Estimated by a model fitted to DFT

With estimated DFT-HSE06, we obtain for the N_O–Ca_Hf center in polar orthorhombic HfO₂ [Pca2₁, No. 29] (remark: shallow levels aren't counted) a (2+/+) defect level above the top of the valence band of 1.51 eV.